Estimates, from a fitted model

Columns: ML-estimated high-frequency dielectric constant; ML-estimated rigidity modulus [GPa]; ML-estimated relative permittivity
Li2P6O15: 2.41 25.5 5.5
Y$_{0.8}$In$_{0.2}$N (yttrium indium nitride): 7.7 104 36.1
MnIrO$_{3}$ (manganese iridium oxide): 9.3 68 14.8
WSn$_{3}$S$_{8}$ (tungsten tin sulfide): 9.0 19.9 25.1
CoCl (cobalt chloride) [F$\bar{4}$3m, #216]: 4.41 13.6 6.8
Sn0.52Pb0.48Se: 24.9 24.9 182
Al$_{0.89}$Ga$_{0.11}$N (aluminum gallium nitride): 4.24 125 9.3
Rb3P: 6.3 5.3 11.2
Sn$_{0.9956}$Se$_{0.1}$Te$_{0.9}$: 42.8 21.2 150
MnNd$_{2}$NiO$_{6}$ (manganese neodymium nickel oxide): 5.5 74 18.5
Co$_{1.44}$B$_{0.56}$O$_{3}$: 5.6 84 10.4
CrGaP2: 13.5 46.3 15.7
Al$_{0.64}$In$_{0.13}$B$_{0.184}$Ga$_{0.046}$N: 4.44 114 10.6
Ta$_{2}$NiTe$_{5}$ (tantalum nickel telluride): 22.6 18.7 24.7
CMg$_{4}$Si$_{3}$: 12.4 46.0 19.5
Sn$_{2}$H$_{4}$IrC$_{3}$O$_{9}$: 3.34 14.0 7.9
LaAlS$_{3}$ (lanthanum aluminum sulfide): 6.9 37.2 21.0
Cs$_{0.83}$Fe$_{1.548}$Sn$_{0.172}$Se$_{2}$ (cesium iron tin selenide): 6.5 12.7 11.7
PbF$_{3}$ (lead fluoride): 3.14 22.1 17.5
K$_{4}$Sn$_{2}$ICl$_{13}$: 2.91 6.4 7.4
NbF4: 2.71 31.3 15.0
Ba$_{2}$ZnGe$_{2}$P$_{4}$: 9.6 31.5 16.8
FI: 4.41 7.2 5.7
Ge$_{0.9}$Te$_{0.1}$I$_{2}$ [P$\bar{3}$m1, #164]: 7.5 8.3 16.1